amorphous 56.6TiO2·25.8Nb2O5·17.6SiO2 by ML-r²SCAN+rVV10 (remark: a learned potential made the glass) → mass density 3.90 g/cm3